Neither calculated nor measured, every value below is a machine-learned model's estimate of what the named method would find. Some random noise has been added.

Based on ML-predicted r2SCAN, the film-substrate work of separation (including relaxation, with the impurity remaining on the surface where it is more stable) for In(101) on Mn5Si3-type Ti5Si3(10-10) with F at 13.2 atoms per nm² between them (remark: not checked against measurements) is estimated at 0.2 J/m2.
ML-predicted r2SCAN | Rh(111)/ThO2(111) (fluorite structure) with 9.2 atoms/nm² of S between film and substrate (remark: not checked against measurements) | relaxed adhesion energy (work per area to split the interface, minimized over which surface keeps the impurity) | 0.4 J/m2
The ML-predicted r2SCAN prediction for the impurity-modified work of separation of the interface between Cu(001) and Fe2P-type Pd2Si(11-21) containing B at a dose of 1.3e15 cm^-2 (remark: not checked against measurements) is about 1.5 J/m2.
This section concerns a film of Co(0001) on zircon-type ScPO4(100) with C at 11.8 atoms per nm² at the interface (remark: not checked against measurements), whose separation energy per unit area (after relaxation, impurity kept on the side that minimizes the energy) in ML-predicted r2SCAN is about 0.3 J/m2.
Modelling the Rh(001)-on-baddeleyite-type HfO2(-111) interface carrying 3.4e14 B atoms per square centimetre (remark: this method failed a lab check: a work of adhesion's change between two substrates) with ML-predicted r2SCAN+rVV10, one finds that the relaxed interfacial work of separation is about 1.5 J/m2.
Result for NiAl(110)/CrB-type VB(101) with 0.75 ML of H between film and substrate (remark: this method has passed no lab check, and failed one on pairs that react), ML-predicted r2SCAN+rVV10 level, work of adhesion (energy per area to part the interface into relaxed surfaces, leaving the impurity where the energy is lower): about 1.4 J/m².
Going by ML-predicted r2SCAN+rVV10, the relaxed adhesion energy (work per area to split the interface, minimized over which surface keeps the impurity) for a film of Sb(0001) on calcium hexaboride-type YB6(111) with N at a dose of 5.2e14 cm^-2 at the interface (remark: this method has passed no lab check, and failed one on pairs that react) should be about 0.45 J/m².
For the relaxed separation work (lower of the values for leaving the impurity on the film or on the substrate) of the Au(111)/Ti-ended tetragonal perovskite-type PbTiO3(100) stack with 9.2 atoms of Mg per square nanometre between the layers (remark: not checked against measurements), ML-predicted r2SCAN yields about 1.1 J/m².
Question: For Al(001) on C54-type TiSi2(111) with H at an areal density of 8.2 nm^-2 trapped beneath the film (remark: not checked against measurements), what is the relaxed separation work (lower of the values for leaving the impurity on the film or on the substrate) in ML-predicted r2SCAN? Answer: 1.36 J/m².
We consider the Ir(111)/MoB2(01-12) (rhombohedral MoB2 structure) stack with S at 8.1 atoms per nm² between the layers (remark: this method has passed no lab check, and failed one on pairs that react), for which the ML-predicted r2SCAN+rVV10 relaxed separation energy per unit area is about 0.98 J/m².
The predicted work of adhesion (energy per area to part the interface into relaxed surfaces, leaving the impurity where the energy is lower) for a film of AgMg(110) on Mg-ended aluminium diboride-type MgB2(0001) with S at 7.8 atoms per nm² at the interface (remark: this method has passed no lab check, and failed one on pairs that react), using ML-predicted r2SCAN+rVV10, is about 1.6 J/m2.
If ML-predicted r2SCAN is used for a film of Bi(0001) on calcium hexaboride-type LaB6(111) with an amount of H equivalent to 1.14 ML at the interface (remark: not checked against measurements), the resulting relaxed work of separation (impurity left on the energetically preferred surface) is 0.2 J/m².
Note that the ML-predicted r2SCAN work of separation (relaxed, with the impurity staying on whichever surface gives the lower energy) for CoAl(110) bonded to Co-ended CoSi(111) (FeSi structure) with 12.1 B atoms per square nanometre in between (remark: not checked against measurements) is about 2.6 J/m2.
We consider AgMg(110) on ZnTiO3(0001) (ilmenite structure) with H at an areal density of 7.9 nm^-2 between them (remark: this method failed a lab check: a work of adhesion's change between two substrates), for which the ML-predicted r2SCAN+rVV10 relaxed adhesion energy (work per area to split the interface, minimized over which surface keeps the impurity) is 1.4 J/m2.
If you need the film-substrate work of separation (including relaxation, with the impurity remaining on the surface where it is more stable) for Ir(001) bonded to antifluorite-type Na2O(111) with 0.93 ML of Cr in between (remark: this method failed a lab check: a work of adhesion's change between two substrates), ML-predicted r2SCAN+rVV10 gives about 2.1 J/m2.
The ML-predicted r2SCAN+rVV10 work of separation (relaxed separated slabs minus the joined interface, per unit area, with the impurity on its preferred side) for a film of Bi(0001) on C49-type HfSi2(111) with F impurities at 1.4e15 cm⁻² at the interface (remark: this method has passed no lab check, and failed one on pairs that react) is 0.46 J/m².
